Surrogate-model predictions

Fm3̄m Pb(111)/Im3̄m Li(100) interface by ML-r2SCAN+rVV10 → work of separation 1.31 J/m²